Estimates for ideal, clean interfaces

Crystal  Theory  Remark  W_sep [J m⁻²]
Fm-3m Pd(110) on Fdd2 PtF4(010)  ML-predicted r2SCAN+rVV10  this method failed a lab check: work of separation  1.8